cubic La4NiAl12 (space group Im-3m); ML-HSE06; predicted band gap: 0.0 eV
LiSr3MoO6 (space group C2/c); ML-HSE06; predicted band gap: 1.5 eV
rhombohedral RbTaBr3Cl3 (space group R3m); ML-HSE06; predicted band gap: 3.0 eV
cubic TiSiOF6 (space group P4_332); ML-HSE06; predicted band gap: 6.0 eV
monoclinic S7H5CuN5O3 (space group P2_1/c); ML-HSE06; predicted band gap: 3.0 eV
rhombohedral K10Sn9Bi6Pd3Pt (space group R3); ML-HSE06; predicted band gap: 0.7 eV
rhombohedral La3CaGe8 (space group R3m); ML-HSE06; predicted band gap: 0.0 eV
trigonal CaCdAlSiAs (space group P3m1); ML-HSE06; predicted band gap: 0.6 eV